Within ML-r²SCAN+rVV10 with HSE06 band edges, a film of Pb (001) on CaCO3 (10−14) (calcite structure) is found to have an n-type Schottky barrier height of 3.5 eV.
a Be (0001)/RuAl2 (111) stack was studied in ML-r²SCAN+rVV10 (remark: this method failed a lab check), where its interface separation energy equals 2.5 J/m².
Within ML-r²SCAN+rVV10, (C4O4S4Br2)(PF6) (C2/c) is found to have a hole effective mass of 5 m₀.
The (30-31) facet of HfCoGa (P-62m) was studied in ML-RPBE, where its ΔE_OH* (RPBE) equals -1.5 eV.
monolayer α-In2Se3 (tetrahedral In down) on a TaN (100) electrode was studied in ML-r²SCAN+rVV10, where its work of adhesion W_adh for rigid separation equals 2.9 J/m².
a film of Zn (0001) on SiO2 (100) (rutile structure) was studied in ML-r²SCAN+rVV10 with HSE06 band edges, where its n-type Schottky barrier height equals 2.0 eV.
Fm-3m Au(111) on I41/a CaWO4(112), fit 3 was studied in ML-r²SCAN+rVV10 (remark: this method failed a lab check), where its interface separation energy equals 0.5 J/m².
amorphous Si86Nb14 oxide was studied in ML-r²SCAN+rVV10 (remark: a learned potential made the glass), where its gravimetric density equals 2.5 g/cm^3.
Within ML-r²SCAN with HSE06 band edges, a Mn dopant on a Ni site in Hf2ZrNi4Sb4 (I-42m) (remark: further charges may be stable) is found to have a (-/0) thermodynamic transition level above the valence band edge of 0.6 eV.
The (001) surface of La2YAl2Co12B (I-4m2) was studied in ML-r²SCAN, where its work function φ equals 3.1 eV.
Within ML-r²SCAN+rVV10, a TiAl (110)/ZrSiO4 (110) stack (remark: this method failed a lab check) is found to have an interface separation energy of 1.4 J/m².
BaTa2Sb2O11 (R3m) was studied in ML-r²SCAN+U, where its bulk elastic modulus equals 134 GPa.